{"compound": "Ba3MgGa8GeAs10", "space_group": "I-4", "method": "ML-r2SCANh", "clamped-ion dielectric permittivity ε(∞)": 12}
{"compound": "La₄YCu₅", "space_group": "P4/mmm", "method": "ML-r²SCAN", "predicted energy gap [eV]": 0.0}